Rough figures, taken from calculations and perturbed at random.

For P substituting for Si in plane 3 (site 1, 4 Si neighbors) at the a-Ti0.50Si0.50/Si interface, sample 14, approximate HSE06+SOC gives the segregation energy from the bulk as about -0.36 eV.
The approximate r²SCAN (Ansatz, unrelaxed) functional places the segregation energy from the bulk for B_Si at the a-Ti0.33Si0.67/Si contact (sample 1, plane 2, site 4, neighbours: 1 Ti, 4 Si) at -0.53 eV.
The table lists the approximate r²SCAN (Ansatz, on VASP's structure) segregation energy from the bulk for Sb_Si at the a-Pt0.50Si0.50/Si contact (sample 2, plane 1, site 1, neighbours: 2 Pt, 2 Si) as about -1.13 eV.
Result for Sb_Si at the a-Ti0.50Si0.50/Si contact (sample 23, plane 2, site 3, neighbours: 2 Ti, 3 Si), approximate r²SCAN (VASP, relaxed) level, segregation energy from the bulk: -0.37 eV.
